Estimated by a model fitted to DFT

Sodium replacing a lanthanum atom paired with niobium on the lanthanum site in hexagonal La2O3 was studied in surrogate HSE06, where its fixed-charge binding energy (q = -4) equals -0.24 eV.

Interstitial vanadium diffusion in cubic CaF2 (Fm-3m, cubic) (fluorite-type, q = +2) was studied in ML-estimated r2SCAN meta-GGA, where its migration barrier equals 2.35 eV.

Ga in place of one N atom paired with interstitial H in β-Si3N4 was studied in surrogate HSE06, where its binding energy with the Fermi level at mid-gap equals 0.74 eV.

Within ML-HSE06, Ge on Ga's site next to interstitial Li in alpha-GaN (remark: shallow levels aren't counted) is found to have a +2/0 ionization level above the VBM of 3.19 eV.

Within estimated HSE06, the Y_Hf-Co_i complex in monoclinic HfO2 is found to have a binding energy (positive if they attract) (Fermi level at the conduction band's bottom) of 0.05 eV.

Within surrogate HSE06, Sb on Mo's site next to Zr on Mo's site in 2H-MoS2 (P63/mmc) is found to have a binding energy of the -1 complex of -0.09 eV.

Bi on C's site next to Co on Si's site in 4H-SiC was studied in estimated HSE06, where its pair binding energy (Bi_C(+1) + Co_Si(0) → Bi_C–Co_Si(+1)) equals 1.37 eV.

The Sb-on-Zr substitution next to Mn substituting for Hf in HfZrO4 (Pc) (an ordered alloy) was studied in estimated HSE06, where its binding energy (attraction positive) for Mn_Hf(-2) + Sb_Zr(-1) → Mn_Hf–Sb_Zr(-3) equals -0.05 eV.

Within ML-predicted r2SCAN, interstitial Mg diffusion in SnO (P4/nmm) (tetragonal, charge +2) is found to have a kinetic barrier to long-range diffusion of 0.66 eV.

Within estimated r2SCAN, Co migration by the interstitial mechanism in ZnO (P63mc) (wurtzite, charge +3) is found to have a long-range migration barrier of 1.06 eV.

Na(i) carrying total charge +1 in YOF (rhombohedral) was studied in surrogate r2SCAN, where its long-range migration barrier equals 1.75 eV.

A nearest-neighbor pair of a Fe atom at an interstitial site and a C atom occupying an Al site in α-Al2O3 was studied in estimated HSE06, where its energy gain upon C_Al(-1) + Fe_i(0) → C_Al–Fe_i(-1) equals 3.12 eV.

A nearest-neighbor pair of a Cu_i interstitial and carbon at an oxygen site in m-ZrO2 was studied in surrogate HSE06 (remark: shallow levels aren't counted), where its position of the +2/0 level above the VBM equals 2.64 eV.

C on B's site next to Mo on B's site in h-BN (P63/mmc) was studied in surrogate HSE06 (remark: shallow levels aren't counted), where its E(+3/+2) − E_VBM equals 0.16 eV.

As on interstitial sites in the +1 charge state in rutile SnO2 was studied in estimated r2SCAN, where its kinetic barrier to long-range diffusion equals 0.82 eV.

Within surrogate HSE06, mobile interstitial H in charge state -1 in InGaZnO4 (ordered crystalline) is found to have an energy barrier for diffusion (excluding formation) of 1.04 eV.

Within surrogate r2SCAN, O in interstitial configuration in the 0 charge state in GaAs (zinc-blende) is found to have a migration barrier of 1.9 eV.

The F_S-Si_Zn pair in zinc-blende ZnS (F-43m) was studied in estimated HSE06 (remark: shallow levels aren't counted), where its +1/-1 ionization level above the VBM equals 2.9 eV.

The first-neighbour pair formed by a single Li interstitial and a single C interstitial in diamond cubic Si (Fd-3m) was studied in ML-predicted HSE06 (remark: shallow levels aren't counted), where its location of ε(+1/0) above the valence band edge equals 0.52 eV.

A lanthanum atom occupying a scandium site paired with selenium at an oxygen site in cubic Sc2O3 (Ia-3) was studied in surrogate HSE06 (remark: shallow levels aren't counted), where its +2/0 level, VBM-referenced equals 1.73 eV.

Within estimated HSE06, a nearest-neighbor pair of a cobalt atom at an interstitial site and niobium at a gallium site in β-Ga2O3 is found to have a binding energy (attraction positive) for Nb_Ga(+2) + Co_i(+1) → Nb_Ga–Co_i(+3) of -0.81 eV.

The nearest-neighbour configuration of K at a site normally held by La and Nb substituting for Al in rhombohedral LaAlO3 (R-3c) was studied in estimated HSE06, where its energy lowering upon pairing, K_La(-2) + Nb_Al(+2) → K_La–Nb_Al(0) equals 0.74 eV.

The Sc_In-H_i pair in CuAu-I ordered InGaAs2 (P-4m2) (an ordered alloy) was studied in ML-HSE06, where its binding energy (attraction positive) for Sc_In(0) + H_i(+1) → Sc_In–H_i(+1) equals 0.15 eV.

S at a site normally held by O and a single Y atom replacing Mg side by side in rock-salt MgO was studied in ML-predicted HSE06 (remark: shallow levels aren't counted), where its transition level below conduction band (0/-1) equals 0.12 eV.